YNi5 on Si(110) by ML-DFT (r2SCAN) → energy per unit interface area -1.05 J/m2
CoSb/4H-SiC(000-1) interface by ML-DFT (r2SCAN) → energy per unit interface area 1.53 J/m2
Re on InAlP2(110) by ML-DFT (r2SCAN) → energy per unit interface area 1.27 J/m2
Sr/InGaP2(110) interface by ML-DFT (r2SCAN) → energy per unit interface area -2.23 J/m2